Machine-learning estimates, not calculations

formula; space group; system; functional; remark; result
sapphire (alumina); -; complex of a Hf-on-Al substitution and Cu at an interstitial site (Hf_Al–Cu_i); surrogate hybrid DFT (HSE06); shallow levels aren't counted; (+3/+4) defect level above the top of the valence band 0.37 eV
GaN (gallium nitride); -; complex of a Sr-on-Ga substitution and Fe at an interstitial site (Sr_Ga–Fe_i); estimated hybrid DFT (HSE06); -; pairing energy (Sr_Ga[0] + Fe_i[+2] -> (Sr_Ga-Fe_i)[+2], > 0 is attractive) 1.39 eV
monoclinic hafnium oxide; No. 14; complex of a Li-on-Hf substitution and a N-on-O substitution (Li_Hf–N_O); ML-predicted hybrid DFT (HSE06); shallow levels aren't counted; (+2/+4) defect level below the bottom of the conduction band 4.51 eV
Si (silicon); -; complex of substitutional I and substitutional S (I_Si–S_Si); ML-hybrid DFT (HSE06); -; pairing energy (neutral pair from neutral constituents, > 0 is attractive) 2.22 eV
rhombohedral lanthanum aluminate; No. 167; diffusion of interstitial Sn, q=0; ML-predicted hybrid DFT (HSE06); -; migration barrier 0.92 eV
monoclinic gallium oxide; -; complex of an Al-on-Ga substitution and F at an interstitial site (Al_Ga–F_i); ML-predicted hybrid DFT (HSE06); shallow levels aren't counted; (0/+1) defect level below the bottom of the conduction band 3.6 eV
4H-SiC; P63mc; In on Si's site next to Sc on Si's site; ML-hybrid DFT (HSE06); shallow levels aren't counted; (-1/0) defect level above the top of the valence band 0.44 eV
AlN (aluminum nitride); -; complex of an O-on-N substitution and an Y-on-Al substitution (O_N–Y_Al); ML-hybrid DFT (HSE06); -; pairing energy (O_N[+1] + Y_Al[0] -> (O_N-Y_Al)[+1], > 0 is attractive) 0.54 eV
low quartz (silica); -; complex of a Li-on-Si substitution and a vacancy on the O sublattice (Li_Si–V_O); surrogate hybrid DFT (HSE06); -; pairing energy (Li_Si[0] + V_O[+2] -> (Li_Si-V_O)[+2], > 0 is attractive) 2.98 eV
orthorhombic disilicon dinitride oxide; No. 36; diffusion of interstitial Mo, q=+1; surrogate DFT (r2SCAN); -; migration barrier 0.53 eV
MgO (magnesium oxide); -; complex of a F-on-O substitution and Ni at an interstitial site (F_O–Ni_i); surrogate hybrid DFT (HSE06); shallow levels aren't counted; (+1/+2) defect level above the top of the valence band 3.42 eV
cuprite cuprous oxide; No. 224; diffusion of interstitial C, q=+2; estimated hybrid DFT (HSE06); -; migration barrier 1.29 eV
baddeleyite (zirconia); -; complex of a Ca-on-Zr substitution and a Mo-on-Zr substitution (Ca_Zr–Mo_Zr); surrogate hybrid DFT (HSE06); -; pairing energy (Fermi level at the host's own trapped hole's level, > 0 is attractive) 0.28 eV
2H-molybdenum disulfide; -; complex of a Mg-on-Mo substitution and a Te-on-S substitution (Mg_Mo–Te_S); ML-hybrid DFT (HSE06); shallow levels aren't counted; (-2/-1) defect level above the top of the valence band 0.83 eV